Estimates, from a fitted model

Columns: ML-estimated H_V [GPa]; ML-estimated Debye temperature θ_D [kelvin]; ML-estimated volume modulus [GPa]
KBe2F5 is 2.03 370 24.8
NaAgN2 is 1.75 270 34.5
Fe7In is 4.27 350 128
GaSb0.19As0.81 is 6.0 320 70
Ni2BiSn2 is 3.74 230 88
SrLaCuI3 is 1.23 140 24.1
B10Si17H22 is 3.69 410 21.2
Ta0.52W0.48C is 16.5 550 364